Task: estimate the ML-r2SCAN+rVV10 result for the interface between Nb(110) and PdSi(011) (remark: this method failed a lab check).
Answer: work of adhesion (at most twice the metal's surface energy) 3.72 J/m²

Q: What does ML-r2SCAN+rVV10 shifted to the HSE06 gap give for Na2BaAg2Sb2 (R-3m)?
A: The predicted onset above band gap is 0.493 eV.

Task: estimate the ML-r²SCAN result for Co₉H₅ (I4/mmm, No. 139).
Answer: size of the spin polarisation at Fermi level 55.2 %

Task: estimate the ML-r2SCAN+rVV10 result for amorphous Sb12As19S64Te5 (remark: a learned potential made the glass).
Answer: mean bond length 2.350 Å

Q: What does ML-r2SCAN+rVV10 give for SnTe₄ (Pmna, No. 53)?
A: The elastic constant (C13) is 15 GPa.

Task: estimate the ML-r²SCAN result for Ni₂H₈C₅ (C2/m, No. 12) (at 300 K).
Answer: four phonon percent of heat carrying phonons scattering 17.6

Task: estimate the ML-r²SCAN result for Nb₅Mg (Cmmm, No. 65).
Answer: Poisson ratio 0.372

Q: What does ML-r²SCAN give for Li₂Gd₂At₂O₉ (Pm, No. 6)?
A: The distance to the next valence band is 0.195 eV.